| formula | symmetry | system | theory | remark | ionisation energy [eV] |
|---|---|---|---|---|---|
| K2Rb2ZrTiO6 | Cmcm | (100) surface | ML-r2SCAN+rVV10 | - | 3.70 |
| tetragonal ordered ZnSe$_{0.75}$S$_{0.25}$(102) surface | I$\bar{4}$2m | - | ML-DFT-r2SCAN | - | 6.05 |
| rhombohedral BaGeO$_3$(0001) surface | R$\bar{3}$ | - | ML-r2SCAN+U+rVV10 | - | 3.27 |
| monoclinic Ca$_3$Cu$_4$Sb$_2$O$_{12}$(001) surface | C2/c | - | ML-r2SCAN+U | - | 5.23 |
| triclinic Ca$_4$SnN$_4$($\bar{1}$13) surface | P$\bar{1}$ | - | ML-r2SCAN+U | - | 3.25 |
| orthorhombic Li$_2$CaO$_2$(113) surface | Pmm2 | - | ML-DFT-r2SCAN | - | 4.06 |
| monoclinic Er$_2$HfTe$_5$(100) surface | C2/m | - | ML-r2SCAN+rVV10 | 4f levels left out | 5.39 |
| CuNbO3(CO2) | P1 | (001) surface | ML-r2SCAN+rVV10 | - | 6.00 |
| tetragonal CuGaTe$_2$(110) surface | I$\bar{4}$2d | - | ML-DFT-r2SCAN | - | 4.88 |
| orthorhombic CdBe$_2$S$_3$(110) surface | Cmc2$_1$ | - | ML-r2SCAN+rVV10 | - | 6.67 |
| Zr3HfO8 | P-1 | (-112) surface | ML-DFT-r2SCAN | - | 6.80 |
| triclinic La$_3$AuS$_6$(01$\bar{1}$) surface | P$\bar{1}$ | - | ML-r2SCAN+rVV10 | - | 5.74 |
| monoclinic AgPdF$_4$(100) surface | C2/m | - | ML-DFT-r2SCAN | - | 7.07 |
| orthorhombic Eu$_2$GaFeO$_6$(011) surface | Pnma | - | ML-DFT-r2SCAN | - | 5.12 |
| tetragonal Ba$_3$AlSn$_2$AsP$_{14}$(100) surface | I$\bar{4}$2d | - | ML-DFT-r2SCAN | - | 4.54 |
| cubic CsBiTe$_2$(111) surface | Fd$\bar{3}$m | - | ML-r2SCAN+rVV10 | - | 3.64 |
| Co4Ir3GaCr4O16 | P2 | (101) surface | ML-DFT-r2SCAN | - | 4.62 |
| rhombohedral ordered AlAs$_{0.5}$P$_{0.5}$(11$\bar{2}$0) surface | R3m | - | ML-DFT-r2SCAN | - | 5.76 |
| monoclinic CaAcGa$_3$OS$_6$(10$\bar{2}$) surface | P2$_1$ | - | ML-DFT-r2SCAN | - | 5.50 |
| hexagonal Al$_5$As$_3$Se$_3$(10$\bar{1}$0) surface | P6$_3$ | - | ML-DFT-r2SCAN | - | 5.85 |
| AlPoBr | P21/c | (100) surface | ML-r2SCAN+rVV10 | - | 6.26 |
| BiHgO2Br | P-1 | (001) surface | ML-r2SCAN+D4 | - | 6.87 |
| monoclinic Ba$_2$SrAsP(111) surface | C2/m | - | ML-DFT-r2SCAN | - | 2.54 |
| monoclinic Li$_4$CoFeS$_4$(112) surface | Cm | - | ML-DFT-r2SCAN | - | 4.34 |
| orthorhombic ZrO$_2$(211) surface | Pbca | - | ML-DFT-r2SCAN | - | 6.89 |
| rhombohedral CaGd$_4$TlZn$_4$Sb$_3$O$_{19}$(11$\bar{2}$3) surface | R3 | - | ML-DFT-r2SCAN | - | 5.49 |
| tetragonal In$_2$TeS$_2$(110) surface | I4$_1$md | - | ML-r2SCAN+rVV10 | - | 5.78 |
| orthorhombic BaPa$_2$O$_6$(031) surface | Immm | - | ML-DFT-r2SCAN | - | 5.94 |
| triclinic GdAlBi$_2$O$_6$(101) surface | P$\bar{1}$ | - | ML-r2SCAN+rVV10 | - | 5.32 |
| orthorhombic In$_2$GeS$_4$(100) surface | Pnma | - | ML-r2SCAN+D4 | - | 5.79 |
| monoclinic AgSnTeO$_6$(111) surface | C2/c | - | ML-r2SCAN+rVV10 | - | 7.11 |
| triclinic CuV$_2$O$_6$(101) surface | P$\bar{1}$ | - | ML-DFT-r2SCAN | - | 7.69 |